Values estimated by a neural network for possibly hypothetical materials.

- Mg6GeSn5 in P2/m: ML-DFT (r2SCAN) bulk modulus 52 GPa
- Sr3Ga3Ge2TaO14 in P321: ML-DFT (r2SCAN) electronic permittivity by r2SCAN 3.4
- orthorhombic Al3Ca2Ga3In21Sc9 in Cmcm: ML-DFT (r2SCAN) shear modulus 35 GPa
- I41/amd YVO4(100) on P-62m CaAgAs(0001): ML-r2SCAN+rVV10 (remark: this method failed a lab check) work of separation 0.9 J/m²
- 1L WSi2N4 contacted by As(01-12): ML-r2SCAN+rVV10 with HSE06 band edges (remark: this method failed a lab check) electron barrier 1.4 eV
- triclinic La8O24Sc7Si in P-1, neutral oxygen-site vacancy (V_O), μ_O at the O-rich limit: ML-DFT (r2SCAN) defect formation energy 6.4 eV
- Ti3Mg on amorphous Al2O3: ML-DFT (r2SCAN) (remark: a learned potential made the glass; this method failed a lab check) effective work function 3.5 eV
- Sr2CuAl in Amm2, (111) surface: ML-DFT (r2SCAN) work function 2.8 eV
- hexagonal BeO(10-10)/α-Mg3Sb2(10-11): ML-r2SCAN+rVV10 (remark: this method failed a lab check) work of separation 0.7 J/m²
- ZnTe/In0.625Al0.1875Ga0.1875As0.75Sb0.25 heterojunction, coherently strained to (001)-oriented ZnTe: ML-HSE06 with spin–orbit coupling (remark: this method failed a lab check) electron barrier from the first layer into the second -1.2 eV
- amorphous Ge36As29B14Se21: ML-DFT (r2SCAN) (remark: a learned potential made the glass) static dielectric constant 18
- TlBa2F5 in Cm: ML-r2SCAN+rVV10 hole mass 4 m_e
- monolayer GaSe on Pt3Sn(111): ML-r2SCAN+rVV10 with HSE06 band edges (remark: this method failed a lab check) electron barrier 1.1 eV
- Ca on In2AsP(001): ML-DFT (r2SCAN) interface energy -3.5 J/m²
- BaZrxTi1−xO3 (x = 0.25)/YScxLu1−xO3 (x = 0.5) heterojunction, coherently strained to (001)-oriented Sr0.5Pb0.5SnO3: an ML model of a dielectric-dependent hybrid with spin–orbit coupling (remark: this method failed a lab check) hole barrier from the first layer into the second -0.2 eV
- monoclinic Cu6O4S8Sn3Zn3 in Cm, hydrogen at an interstitial site (H_i), under the most favorable growth conditions for the defect: ML-r2SCAN with HSE06 band edges (remark: further charges may be stable) formation energy with Fermi level in mid gap 1.0 eV
- monoclinic F6HO5P3Sn in Cm, indium on the tin site (In_Sn): ML-r2SCAN+rVV10 with HSE06 band edges (remark: further charges may be stable) transition level above valence band (+1/0) 1.8 eV
- cubic Cu (copper) in Fm-3m, dilute Zn impurity: ML-DFT (r2SCAN) heat of solution from its element -0.3 eV
- SrSn2PN5 in I4/mcm: ML-DFT (r2SCAN) estimated band gap 1.1 eV
- TaB2 on InAlP2(110): ML-DFT (r2SCAN) interface energy 1.2 J/m²
- zinc-blende ZnTe(110) with a cubic YPd3(100) overlayer: ML-r2SCAN+rVV10 with HSE06 band edges (remark: this method failed a lab check) electron barrier 1.2 eV
- triclinic FO3TaZn in P-1, aluminum at an interstitial site (Al_i), under the most favorable growth conditions for the defect: ML-r2SCAN with HSE06 band edges (remark: further charges may be stable) formation energy with Fermi level in mid gap 0.1 eV
- rhombohedral Sn4SrZr6 in R-3m: ML-DFT (r2SCAN) bulk modulus 85 GPa
- trigonal O6WYb2 in P-3: ML-r2SCAN+rVV10 shear modulus 80 GPa
- Au5Sn on ZnTe(001): ML-DFT (r2SCAN) interface energy 0.4 J/m²
- tetragonal Ca8GaPd5 in I-4: ML-DFT (r2SCAN) plasma frequency 2.6 eV
- orthorhombic C2RhTa4 in Cmcm, (001) surface: ML-DFT (PBEsol) work function 4.0 eV
- amorphous As31Te37Se32: ML-r2SCAN+rVV10 (remark: a learned potential made the glass) density 5.0 g/cm³
- C8H12MgN2O8 in P21/c, Fe on Mg's site: ML-r2SCAN with HSE06 band edges (remark: further charges may be stable) transition level above valence band (+1/0) 2.0 eV
- orthorhombic BrNiP in Pmmn: ML-hybrid DFT (HSE06) estimated band gap 0.0 eV
- Ca7Cu8NiO16 in Amm2: ML-hybrid DFT (HSE06) electronic permittivity 4.7
- orthorhombic ordered CuTe0.75S0.25 in Pmn2_1: ML-r2SCAN+rVV10 estimated band gap 0.0 eV